Formula & Symmetry & Method & Energy separation to the next conduction band [eV] \\
\hline
CuAg2Ta2O7 & Immm & ML-DFT (r2SCAN) & 0.17 \\
Rb3K2AgSb2 & R-3m & ML-r2SCAN+rVV10 & 0.85 \\
KLiZnH4 & P21/m & ML-DFT (r2SCAN) & 0.20 \\
CaTiNaSe3 & P2_1/m & ML-DFT (r2SCAN) & 0.09 \\
Cs3Rb6Zn3Sb2Br21 & P-1 & ML-r2SCAN+rVV10 & 0.13 \\
Sr5OS4 & I4 & ML-r2SCAN+rVV10 & 0.60 \\
Ca2Lu6MgAl2Si3O21 & P2_1 & ML-DFT (r2SCAN) & 0.66 \\
Co3ZnTe4 & P-43m & ML-r2SCAN+rVV10 & 0.20 \\